Compound  Symmetry  Functional  Heat of formation [eV/atom]
NbO5As  P-3  ML-r²SCAN  -2.1